Estimated by a model fitted to DFT

## beta-Si3N4, Si_N substitution next to substitutional strontium on the silicon sublattice
ML-HSE06 results
binding energy at E_F = the conduction band's bottom: -0.63 eV

## alpha-Al2O3 [R-3c], nearest-neighbor pair of a carbon atom occupying an oxygen site and a B_Al substitution
ML-HSE06 results
association energy for B_Al(0) + C_O(+2) → B_Al–C_O(+2): 2.58 eV

## HfZrO4 [Pc], complex of calcium substituting for zirconium and substitutional calcium on the zirconium sublattice, an ordered alloy
surrogate HSE06 results
remark: shallow levels aren't counted
ε(0/-2) referenced to the valence band edge: 1.25 eV

## Cu2O [Pn-3m], Ga migration by the interstitial mechanism, cuprite, charge +1
ML-predicted HSE06 results
migration enthalpy: 0.51 eV